Surrogate-model predictions for possibly hypothetical materials (not calculations)

PdSiS3 [Pmma] by ML-r2SCAN meta-GGA -> conduction-band effective mass 0.59 m_0
NaTi2Ge2NOF18 [P-1] by ML-r2SCAN meta-GGA -> conduction-band effective mass 44 m_0